Rough figures, taken from calculations and perturbed at random

formula  space group  system  functional  remark  result
HfO2  Pca21  first-neighbour pair formed by Ta occupying one Hf site and Sc occupying one Hf site  approximate HSE06  -  0/-1 ionization level above the VBM 4.77 eV
monoclinic ZrO2  -  C at an O site paired with a F atom at an interstitial site  approximate HSE06  C_O–F_i(+2) can rearrange into a lower defect; C_O–F_i(0) can rearrange into a lower defect; the host may rearrange around C_O–F_i(0); C_O–F_i can rearrange into a lower defect  location of ε(+2/0) above the valence band edge 2.81 eV
HfZrO4  Pc  single O interstitial immediately neighbouring Ta substituting for Hf, an ordered alloy  approximate HSE06  the host may rearrange around Ta_Hf–O_i(+3); the host may rearrange around O_i(+2)  pair binding energy (Ta_Hf(+1) + O_i(+2) → Ta_Hf–O_i(+3)) -0.63 eV
c-Si  -  nearest-neighbor pair of an extra, interstitial Na atom and Zn substituting for Si  approximate HSE06  -  binding energy of the neutral pair 1.44 eV
alpha-Al2O3  -  Zn on Al's site next to interstitial Cu  approximate HSE06  Zn_Al–Cu_i(+2) can rearrange into a lower defect; Zn_Al–Cu_i can rearrange into a lower defect  energy released by the reaction Zn_Al(0) + Cu_i(+2) → Zn_Al–Cu_i(+2) 1.53 eV
wurtzite GaN  P63mc  C_Ga-C_Ga pair  approximate HSE06  -  ε(-1/-2) − E_V 3.13 eV
4H-SiC  P63mc  nearest-neighbor pair of a F atom at an interstitial site and Ge at a Si site  approximate HSE06  -  binding energy (positive if they attract) (Fermi level at mid-gap) 0.21 eV
β-Si3N4  -  complex of C at a N site and a C_N substitution  approximate HSE06  -  thermodynamic charge transition level (0/-2) from the valence band 3.08 eV